Surrogate-model predictions

surrogate r2SCAN+rVV10 predicts that a cubic ZnS(100)/Cs₂TeCl₆(100) junction has a work of interfacial separation of 0.3 J m-2. surrogate r2SCAN+rVV10 predicts that Pm-3m BaNbO3(111) on P63/mmc Pt2Si3(0001) has a work of interfacial separation of 2.6 J m-2. surrogate r2SCAN+rVV10 gives a ScB₂(0001)/4H SiC(0001)A junction (remark: this method failed a lab check: work of separation) a work of interfacial separation of 4.8 J m-2. surrogate r2SCAN+rVV10 gives a Nb₂C(100)/PtS(101) junction (remark: this method failed a lab check: work of separation) a work of interfacial separation of 2.9 J m-2. surrogate r2SCAN+rVV10 predicts that a Cu₆Sn₅(001)/Pd₇Se₂(101̄) junction has a work of interfacial separation of 2.6 J m-2. surrogate r2SCAN+rVV10 gives a LaMg(110)/Ta₄AlC₃(0001) junction a work of interfacial separation of 2.9 J m-2. surrogate r2SCAN+rVV10 gives a TaIr₃(100)/Ni₃Sn₄(001) junction a work of interfacial separation of 3.9 J m-2. surrogate r2SCAN+rVV10 gives a LaGa₂(101̄2)/LaCd(100) junction a work of interfacial separation of 2.2 J m-2. surrogate r2SCAN+rVV10 gives P4/mbm V3B2(110) on Pnnm PtGe2(110) a work of interfacial separation of 3.7 J m-2. surrogate r2SCAN+rVV10 gives a tetragonal MoO₂(101)/Cu₃Al(001) junction a work of interfacial separation of 2.1 J m-2. surrogate r2SCAN+rVV10 gives an YSi(010)/InAs(111)A junction (remark: this method failed a lab check: work of separation) a work of interfacial separation of 1.6 J m-2. surrogate r2SCAN+rVV10 gives Fm-3m Ni(111) on I4/m Zr5Te4(110) a work of interfacial separation of 2.2 J m-2. surrogate r2SCAN+rVV10 predicts that a Nb₂AlC(0001)/La₄Ti₃O₁₂(0001) junction (remark: this method failed a lab check: work of separation) has a work of interfacial separation of 1.8 J m-2. surrogate r2SCAN+rVV10 gives a BeSe(110)/MgTiO₃(101̄4) junction a work of interfacial separation of 1.3 J m-2. surrogate r2SCAN+rVV10 predicts that a Ca₂ZnN₂(110)/Ge(110) junction has a work of interfacial separation of 1.4 J m-2. surrogate r2SCAN+rVV10 gives an Ir₃Si₄(100)/Y₄C₅(100) junction a work of interfacial separation of 2.5 J m-2. surrogate r2SCAN+rVV10 gives a WSi₂(001)/SrAgP(101̄4) junction (remark: this method failed a lab check: work of separation) a work of interfacial separation of 1.7 J m-2. surrogate r2SCAN+rVV10 gives P63/mmc AlTi4N3(0001) on P63/mmc NbSe2(0001) a work of interfacial separation of 3.1 J m-2. surrogate r2SCAN+rVV10 predicts that a LaPd₃(111)/Ni₃Sn₄(100) junction has a work of interfacial separation of 2.7 J m-2. surrogate r2SCAN+rVV10 predicts that Pm-3m HoMg(100) on Fm-3m Al(110) has a work of interfacial separation of 2.5 J m-2. surrogate r2SCAN+rVV10 gives Fm-3m NbN(100) on P4/nmm AcOCl(001) (remark: this method failed a lab check: work of separation) a work of interfacial separation of 0.6 J m-2. surrogate r2SCAN+rVV10 predicts that a cubic TaN(100)/ScNbO₄(010) junction (remark: this method failed a lab check: work of separation) has a work of interfacial separation of 1.7 J m-2. surrogate r2SCAN+rVV10 predicts that a VNi₃(112)/Pt(100) junction has a work of interfacial separation of 5 J m-2. surrogate r2SCAN+rVV10 gives an Y₂SiO₅(111̄)/Rb₂O(111) junction a work of interfacial separation of 1.3 J m-2.